formula	space group	case	functional	remark	result
a-Sr0.47Si0.27Mg0.26O1.27	-	-	ML-r2SCAN meta-GGA	a learned potential made the glass	predicted E_gap (incl. tail states) 3.84 eV
cubic InCuNb2	Fm-3m	-	ML-r2SCAN meta-GGA	-	bulk modulus K 153 GPa
Sr2MnO4	I41/acd	neutral Mn vacancy, Mn-rich	ML-r2SCAN meta-GGA	-	defect formation energy 9.71 eV
tetragonal NiMnGe2Se6	P42/m	-	ML-r2SCAN meta-GGA	-	CBM effective mass 1.52 mₑ
CoNi2Si6	Cmcm	-	ML-r2SCAN meta-GGA	-	free-carrier plasma frequency 4.89 eV
MgP2N	Cmcm	(001) surface	ML-r2SCAN meta-GGA	-	surface formation energy 0.56 J/m²
Fm-3m YH2(111) on Fm-3m GeTe(100)	-	-	ML-r²SCAN+rVV10	this method failed a lab check	interface separation energy 1.15 J/m²
monoclinic Hg5Ag5Se2S3F5	P21	-	ML-r²SCAN+U	without LO-TO splitting	highest Γ-point phonon frequency 382 cm-1
MnFeAlS4	P4122	(102) surface, from the bulk band edges	ML-HSE06 hybrid DFT	-	IP 6.37 eV
MgNb2O6 (100)/BaMg2As2 (0001) heterojunction	-	-	ML-r²SCAN+rVV10 with HSE06 band edges	-	valence band offset of the film with respect to the substrate -4.01 eV
triclinic MoNb7Lu3SiO24	P1	-	ML-HSE06 hybrid DFT	-	formation energy from the elements -2.87 eV atom⁻¹
orthorhombic W23CuN48	C222	-	ML-HSE06 hybrid DFT	-	predicted electronic band gap 0.18 eV
monoclinic SnHgLi2Te3O	Cm	-	ML-r²SCAN+rVV10, averaged at 300 K	-	avg. mh* 0.53 mₑ
orthorhombic ZnSeAsP	I212121	V(P)	ML-r²SCAN with HSE06 band edges	further charges may be stable	E(0/−) - E_VBM 0.81 eV
monoclinic SnLa3MgP5	P21	-	ML-r2SCAN meta-GGA	-	high-frequency dielectric constant ε∞ (r2SCAN) 12.0
trigonal Hf6BaKN9	P312	-	ML-r2SCAN meta-GGA	-	CBM effective mass 0.69 mₑ
cubic double perovskite strontium zinc tungstate	-	-	ML-DD-RSH-CAM with spin-orbit coupling	-	predicted electronic band gap 5.56 eV
monoclinic AgLa4O7	C2/m	(10-1) surface plane	ML-r2SCAN meta-GGA	-	surface formation energy 0.83 J/m²
tetragonal PdThBN	P4/nmm	(101) surface plane	ML-r2SCAN meta-GGA	-	surface formation energy 1.57 J/m²
Y3Zn9In2Ni5	P-3m1	-	ML-r2SCAN meta-GGA	-	predicted electronic band gap 0.00 eV
a-S0.31As0.29Se0.24Sb0.16	-	-	an ML model of a learned potential	-	ρ 4.02 g/cc
cubic Na2LiSb	Fm-3m	-	ML-r2SCAN meta-GGA	-	high-frequency dielectric constant ε∞ (r2SCAN) 7.72
Nb3Ga/SiGe (001)	-	-	ML-r2SCAN meta-GGA	-	interface energy 0.41 J/m²
triclinic SnZnNa2SeS3	P1	tin-site vanadium	ML-r²SCAN with HSE06 band edges	further charges may be stable	E(0/−) - E_VBM 2.04 eV